Formula & Space group & System & Functional & Remark & Result \\
\hline
Al$_4$Ga$_2$Sn$_6$Pd$_{17}$Pt$_6$ & P$\bar{1}$ & - & ML-r2SCAN & - & incompressibility 166 GPa \\
amorphous Fe61B39 oxide & - & - & ML-r2SCAN with HSE06's shift & a learned potential made the glass; this method failed a lab check & estimated optical band gap E$_g$ from the Tauc plot 4.1 eV \\
film of amorphous Al$_{0.6}$Lu$_{0.4}$O$_{1.5}$ on 4H-SiC & - & - & ML-r2SCAN with hybrid band edges & a learned potential made the glass; this method failed a lab check & CBO (Al$_{0.6}$Lu$_{0.4}$O$_{1.5}$ relative to 4H-SiC) 0.7 eV \\
Co(0001) deposited on NiSi(011) & - & - & ML-r2SCAN+rVV10 & this method failed a lab check & ideal work of separation (W$_{sep}$) 3.6 J/m2 \\
Sn2FeRhO6 & C2/m & - & ML-r2SCAN+U & - & incompressibility 175 GPa \\
Sr2UZrO6 & P21/c & neutral O vacancy, O-rich & ML-r2SCAN & - & formation energy E$_f$ 6.7 eV \\
NaLa2HO3 & Immm & - & ML-r2SCAN & - & clamped-ion dielectric permittivity ε(∞) 4.4 \\
Er$_2$Te$_5$O$_{13}$ & P$\bar{1}$ & neutral missing Te atom, tellurium-rich environment & ML-r2SCAN & - & formation energy E$_f$ 5.2 eV \\
Ba$_{12}$Si$_2$Ge$_5$O$_8$ & P4$_3$2$_1$2 & - & an ML model of an optimally tuned hybrid with spin-orbit coupling & - & estimated energy band gap 1.3 eV \\
amorphous Y55La25Nb20 oxide & - & - & ML-r2SCAN & a learned potential made the glass & ε$_s$ 22 \\
Zr$_6$Au$_2$Ag (001) & I4/mmm & - & ML-r2SCAN & - & work function 4.3 eV \\
Cs$_2$SnTe$_3$ (20$\bar{1}$) & C2/m & - & ML-r2SCAN+rVV10 & - & surface energy 0.2 J/m2 \\
amorphous SiO2/HfO2 with an oxide layer of 75% Eu and 25% Ca & - & - & ML-r2SCAN & a learned potential made the glass; this method failed a lab check; the HfO2 is largely crystalline & threshold voltage shift -0.54 V \\
amorphous Sb87Y13 oxynitride with 14% N & - & - & ML-r2SCAN & a learned potential made the glass & formation energy E$_f$ -1.7 eV atom⁻¹ \\
Ag$_2$GdScO$_4$ & P6$_1$22 & neutral missing O atom, oxygen-rich environment & ML-HSE06 & - & formation energy E$_f$ 4.0 eV \\
Ge2MoNi & Fm-3m & - & ML-r2SCAN & - & estimated energy band gap 0.0 eV \\